We used a machine-learned model to estimate what the named method would give for every value below; these are not calculations or measurements. Some random noise has been added.

For one Ga atom in place of a host Si atom and the Pd interstitial in adjacent positions in the SiGe, ordered as zinc blende (the real alloy is random) lattice, the pair stabilization energy (energy saved by combining two neutral defects into a neutral complex) expected from surrogate HSE06 is 1.28 eV.
Evaluating the pair stabilization energy (energy saved by combining two neutral defects into a neutral complex) for a single W atom replacing Al adjacent to Na at an interstitial site in Al2O3 (C2/m) with surrogate HSE06 gives about 0.89 eV.
Surrogate HSE06 binding energy (cost of moving the two defects far apart, all species neutral) for a defect pair in cubic BN with one La atom in place of a host B atom next to Cd substituting for B: 0.4 eV.
If you need the segregation energy (final minus initial energy as the dopant leaves the semiconductor interior for the best interface site) for an extra W atom between lattice sites at the interface of Si(001) with an overlayer of BaSi6 (relaxed from COD 8103027) (remark: an idealized interface), surrogate r2SCAN gives -1.4 eV.
For Pt(111) on La2O3(0001) (A-type sesquioxide structure) with 5.3 S atoms per square nanometre where the two meet (remark: not checked against measurements), the surrogate r2SCAN relaxed work of separation (cost per unit area of detaching the film, with the impurity on the more favourable face) is about 0.4 J/m².
With exchange and correlation described by surrogate r2SCAN, the dopant segregation energy (best interface site relative to the semiconductor interior, negative if the interface is preferred) for an extra Al atom between lattice sites at the buried interface of V3Ge-covered Si(110) (remark: an idealized interface) is -2.16 eV.
Within surrogate r2SCAN, the segregation energy (dopant energy at the best interface site minus that inside the semiconductor) for NiGe on SiGe(110) with a single vanadium interstitial at the interface (remark: an idealized interface) comes to -1.8 eV.
Result for the Cr (bcc)/Ge(001) heterointerface hosting a single Si atom replacing Ge (remark: an idealized interface), surrogate r2SCAN level, interfacial segregation energy: about -0.63 eV.
The surrogate HSE06 value of the pair binding energy (energy of the isolated neutral defects minus that of the neutral pair) for Cr at an interstitial site paired with the Hf-on-Ti substitution at nearest-neighbour distance in tetragonal SrTiO3 is 0.4 eV.
This section concerns an interface between YB12 (relaxed from COD 2310102) and Si(110) containing a substitutional Ge atom (remark: an idealized interface), whose energy of segregation (dopant at the optimal interface site minus dopant in the semiconductor) in surrogate r2SCAN is 0.3 eV.
Estimated work of separation (relaxed separated slabs minus the joined interface, per unit area, with the impurity on its preferred side) for In(101) in contact with MgF2(110) (rutile structure) across an interface containing 7.1e14 atoms/cm² of B (remark: not checked against measurements) (surrogate r2SCAN): 0.18 J/m².
Density functional theory with surrogate HSE06 puts the pair binding energy (energy of the isolated neutral defects minus that of the neutral pair) for the 1NN complex of the H-on-O substitution with the Ag_i defect in wurtzite BeO at 7.1 eV.
Density functional theory with surrogate HSE06 puts the defect-pair binding energy (all species neutral, positive for attraction) for In2O3 with a single Bi atom replacing In sitting right next to vanadium occupying one In site at 0.8 eV.
When the NbAl3/Si(001) heterointerface hosting interstitial Hf (remark: an idealized interface) is treated with surrogate r2SCAN, the segregation energy per dopant atom is -2.6 eV.
For one Cu atom in an interstitial position in the first coordination shell of the Bi_Sr substitutional defect in tetragonal SrTiO3, surrogate HSE06 gives the binding energy (drop in energy from two distant neutral defects to one neutral pair) as about 1.29 eV.
Modelling the N-on-Si substitution in the interfacial region of amorphous Hf0.7Al0.3O1.59N0.18/SiGe(001) (remark: an idealized interface; a learned potential made the glass) with surrogate r2SCAN, one finds that the solute segregation energy (energy with the dopant at its preferred interface site less that with it in the semiconductor) is -1.4 eV.
We report the surrogate HSE06 binding energy of the added interstitial for the complex formed when an extra C atom between lattice sites joins the B4V complex in Si (remark: all defects neutral) as 2.9 eV.
